Q: What does ML-r2SCAN with HSE06 band edges give for a PdSb$_2$ contact to GaN(0001) (remark: this method failed a lab check)?
A: The Schottky barrier Φ$_n$ is 0.8 eV.

Q: What does ML-r2SCAN with HSE06 band edges give for a Ti$_5$Te$_4$ contact to c-BN(110) (remark: this method failed a lab check)?
A: The Schottky barrier Φ$_n$ is 2.7 eV.

Q: What does ML-r2SCAN with HSE06 band edges give for a PtCoO$_2$ contact to CdZnTe$_2$(110) (remark: this method failed a lab check)?
A: The Schottky barrier Φ$_n$ is 0.9 eV.

Q: What does ML-r2SCAN with HSE06 band edges give for ZrSi on ZnO(10-10) (remark: this method failed a lab check)?
A: The Schottky barrier Φ$_n$ is -0.2 eV.

Q: What does ML-r2SCAN with HSE06 band edges give for TiB2 on 6H-SiC(0001) (remark: this method failed a lab check)?
A: The Schottky barrier Φ$_n$ is 0.6 eV.

Q: What does ML-r2SCAN with HSE06 band edges give for a RhO$_2$ contact to SiGe(110) (remark: this method failed a lab check)?
A: The Schottky barrier Φ$_n$ is 0.7 eV.

Q: What does ML-r2SCAN with HSE06 band edges give for Y3Si5 on AlN(000-1) (remark: this method failed a lab check)?
A: The Schottky barrier Φ$_n$ is 2.0 eV.

Task: estimate the ML-r2SCAN with HSE06 band edges result for NbCrN on 6H-SiC(000-1) (remark: this method failed a lab check).
Answer: Schottky barrier Φ$_n$ 1.3 eV

Task: estimate the ML-r2SCAN with HSE06 band edges result for a Zn contact to β-Ga$_2$O$_3$(100) (remark: this method failed a lab check).
Answer: Schottky barrier Φ$_n$ 0.3 eV

Q: What does ML-r2SCAN with HSE06 band edges give for a MgCu$_2$ contact to Si(100) (remark: this method failed a lab check)?
A: The Schottky barrier Φ$_n$ is 0.4 eV.

Task: estimate the ML-r2SCAN with HSE06 band edges result for a NbSn$_2$ contact to Si(100), with segregated Ti (remark: this method failed a lab check).
Answer: Schottky barrier Φ$_n$ 0.4 eV

Q: What does ML-r2SCAN with HSE06 band edges give for a VIr contact to c-BN(001) (remark: this method failed a lab check)?
A: The Schottky barrier Φ$_n$ is 3.4 eV.

Task: estimate the ML-r2SCAN with HSE06 band edges result for ErSb on Si(001), with segregated Ge (remark: this method failed a lab check; 4f levels left out).
Answer: Schottky barrier Φ$_n$ 0.3 eV

Q: What does ML-r2SCAN with HSE06 band edges give for an YCu$_5$ contact to H-terminated diamond(111) (remark: this method failed a lab check)?
A: The Schottky barrier Φ$_n$ is 3.8 eV.

Task: estimate the ML-r2SCAN with HSE06 band edges result for VPt on ZnO(10-10) (remark: this method failed a lab check).
Answer: Schottky barrier Φ$_n$ -0.1 eV

Q: What does ML-r2SCAN with HSE06 band edges give for an IrO$_2$ contact to Ge(110) (remark: this method failed a lab check)?
A: The Schottky barrier Φ$_n$ is 0.4 eV.

Task: estimate the ML-r2SCAN with HSE06 band edges result for a ZrNi contact to GaN(000$\bar{1}$) (remark: this method failed a lab check).
Answer: Schottky barrier Φ$_n$ 0.5 eV

Q: What does ML-r2SCAN with HSE06 band edges give for a TiIr$_3$ contact to Si(111), with segregated P (remark: this method failed a lab check)?
A: The Schottky barrier Φ$_n$ is 0.6 eV.

Task: estimate the ML-r2SCAN with HSE06 band edges result for Ta2Ni on Si(001), with segregated Ge (remark: this method failed a lab check).
Answer: Schottky barrier Φ$_n$ 0.5 eV

Q: What does ML-r2SCAN with HSE06 band edges give for a HfPt$_3$ contact to InAlP$_2$(001) (remark: this method failed a lab check)?
A: The Schottky barrier Φ$_n$ is 1.1 eV.

Q: What does ML-r2SCAN with HSE06 band edges give for a HfMo$_2$ contact to SiGe(100) (remark: this method failed a lab check)?
A: The Schottky barrier Φ$_n$ is 0.5 eV.

Task: estimate the ML-r2SCAN with HSE06 band edges result for a TiB contact to O-terminated diamond(100) (remark: this method failed a lab check).
Answer: Schottky barrier Φ$_n$ 3.2 eV

Q: What does ML-r2SCAN with HSE06 band edges give for an Yb$_3$Ge$_5$ contact to CdTe(001) (remark: this method failed a lab check)?
A: The Schottky barrier Φ$_n$ is 0.0 eV.

Q: What does ML-r2SCAN with HSE06 band edges give for a TaRh$_3$ contact to Ga$_2$AsSb(001) (remark: this method failed a lab check)?
A: The Schottky barrier Φ$_n$ is 0.2 eV.

Q: What does ML-r2SCAN with HSE06 band edges give for V3Pt on Si(110), with segregated In (remark: this method failed a lab check)?
A: The Schottky barrier Φ$_n$ is 0.5 eV.

Q: What does ML-r2SCAN with HSE06 band edges give for a VNi$_2$ contact to Ge(100) (remark: this method failed a lab check)?
A: The Schottky barrier Φ$_n$ is 0.6 eV.

Q: What does ML-r2SCAN with HSE06 band edges give for a HfGa$_3$ contact to 3C-SiC(110) (remark: this method failed a lab check)?
A: The Schottky barrier Φ$_n$ is 0.6 eV.

Task: estimate the ML-r2SCAN with HSE06 band edges result for PdBi2 on β-Ga2O3(-201) (remark: this method failed a lab check).
Answer: Schottky barrier Φ$_n$ 0.6 eV

Task: estimate the ML-r2SCAN with HSE06 band edges result for a PtGa$_2$ contact to 6H-SiC(0001) (remark: this method failed a lab check).
Answer: Schottky barrier Φ$_n$ 1.4 eV

Q: What does ML-r2SCAN with HSE06 band edges give for a PdBi$_2$ contact to Ge(110) (remark: this method failed a lab check)?
A: The Schottky barrier Φ$_n$ is 0.6 eV.

Task: estimate the ML-r2SCAN with HSE06 band edges result for a Zr$_5$Si$_3$ contact to O-terminated diamond(100) (remark: this method failed a lab check).
Answer: Schottky barrier Φ$_n$ 3.2 eV

Q: What does ML-r2SCAN with HSE06 band edges give for a PtBi contact to AlGaAs$_2$(110) (remark: this method failed a lab check)?
A: The Schottky barrier Φ$_n$ is 1.0 eV.